# Properties predicted by machine learning for known or invented materials

Zn3PPb3F15 (Pnma, No. 62) / ML-r2SCAN+SOC / conduction-band spin-splitting coefficient α 0.0000 eV Å